Estimated by a model fitted to DFT

Pm-3m TlCl(110) on R-3m B6O(0001)
functional: ML-r2SCAN+rVV10
ideal work of separation: 0.95 J/m2

YMg(100) deposited on GdSb(100)
functional: ML-r2SCAN+rVV10
ideal work of separation: 2.42 J/m2

NbRu(110) deposited on Nb3Se4(10-10)
functional: ML-r2SCAN+rVV10
ideal work of separation: 2.05 J/m2

HfMo2(100) deposited on VNi3(001)
functional: ML-r2SCAN+rVV10
ideal work of separation: 4.84 J/m2